{"formula": "a-Hf34.9Si3.5O31.4N30.2", "xc": "ML-r2SCAN+rVV10", "remark": "a learned potential made the glass", "formation energy per atom (E_form) [eV/atom]": -2.65}
{"formula": "TiAl(101) on Bi2O3(010) (bismite structure)", "xc": "ML-r2SCAN+rVV10 with HSE06 band edges", "Ec − EF at the interface [eV]": 0.91}
{"formula": "Mg3O2S", "sg": "Immm", "xc": "ML-r2SCAN", "predicted band gap [eV]": 3.92}
{"formula": "MoTi on amorphous ZrO2", "xc": "ML-r2SCAN", "remark": "a learned potential made the glass; this method failed a lab check", "EWF [eV]": 3.85}